## barium nickel thorium oxide Ba2NiThO6 [R-3m, no. 166], nickel antisite on the thorium site
ML-HSE06 results
remark: further charges may be stable
(0/+1) thermodynamic transition level above the valence band edge: 0.4 eV

## molybdic anhydride (MoO3) [Pna21, no. 33], chlorine atom occupying an oxygen lattice site
ML-HSE06 results
remark: further charges may be stable
(0/+1) thermodynamic transition level above the valence band edge: 2.7 eV

## ZnSiAsP [Cc, no. 9], aluminum atom occupying a zinc lattice site
ML-r2SCAN with HSE06 band edges results
remark: further charges may be stable
(0/+1) thermodynamic transition level above the valence band edge: 1.8 eV

## protactinium rhodium antimonide Pa3Rh3Sb4 [I-43d, no. 220], sulfur atom occupying an antimony lattice site
ML-DD-RSH-CAM results
remark: further charges may be stable
(0/+1) thermodynamic transition level above the valence band edge: 0.5 eV

## Si4Cu2O7 [P21/c, no. 14], copper antisite on the silicon site
ML-r2SCAN with HSE06 band edges results
remark: further charges may be stable
(0/+1) thermodynamic transition level above the valence band edge: 0.3 eV

## strontium monoxide (SrO) [P63/mmc, no. 194], oxygen interstitial
ML-DD-RSH-CAM results
remark: further charges may be stable
(0/+1) thermodynamic transition level above the valence band edge: 1.1 eV

## BiIn(YO3)2 [R-3], interstitial O
ML-HSE06 results
remark: further charges may be stable
(0/+1) thermodynamic transition level above the valence band edge: 0.3 eV

## LiTaCu2AgAsSe6 [P-1], interstitial Se
ML-r2SCAN with HSE06 band edges results
remark: further charges may be stable
(0/+1) thermodynamic transition level above the valence band edge: 0.4 eV

## lanthanum oxide fluoride (LaOF) [R-3m, no. 166], vanadium atom occupying a lanthanum lattice site
ML-HSE06 results
remark: further charges may be stable
(0/+1) thermodynamic transition level above the valence band edge: 3.1 eV

## Li9DyBr3O13 [P1], interstitial O
ML-HSE06 results
remark: further charges may be stable; 4f levels left out
(0/+1) thermodynamic transition level above the valence band edge: 0.9 eV

## gadolinium scandium oxide Gd3ScO6 [R-3, no. 148], gadolinium interstitial
ML-r2SCAN with HSE06 band edges results
remark: further charges may be stable
(0/+1) thermodynamic transition level above the valence band edge: 5.1 eV

## Ca5Si2N6 [C2/m, no. 12], silver atom occupying a calcium lattice site
ML-r2SCAN with HSE06 band edges results
remark: further charges may be stable
(0/+1) thermodynamic transition level above the valence band edge: 0.3 eV

## boron monophosphide (BP) [F-43m, no. 216], silicon atom occupying a boron lattice site
ML-HSE06 results
remark: further charges may be stable
(0/+1) thermodynamic transition level above the valence band edge: 1.9 eV

## magnesium mercury sulfide Mg2HgS3 [Fdd2, no. 43], lithium atom occupying a mercury lattice site
ML-r2SCAN with HSE06 band edges results
remark: further charges may be stable
(0/+1) thermodynamic transition level above the valence band edge: 0.5 eV

## K4Mg3H10 [Cmce], interstitial Mg
ML-r2SCAN with HSE06 band edges results
remark: further charges may be stable
(0/+1) thermodynamic transition level above the valence band edge: 3.2 eV

## palladium hafnium nitride PdHf11N16 [P2, no. 3], palladium antisite on the hafnium site
ML-HSE06 results
remark: further charges may be stable
(0/+1) thermodynamic transition level above the valence band edge: 0.3 eV